Machine-learning estimates, not calculations

{"compound": "CuAu-I ordered InGaAs2", "space_group": "P-4m2", "system": "complex of a Mg_In substitution and substitutional niobium on the gallium sublattice, an ordered alloy", "method": "ML-predicted HSE06", "remark": "shallow levels aren't counted", "+1/-1 level, VBM-referenced [eV]": 0.57}
{"compound": "m-HfO2", "system": "vacant Hf site as a nearest neighbour of the Be-on-Hf substitution", "method": "ML-estimated HSE06", "pair binding energy at total charge -6 [eV]": -0.92}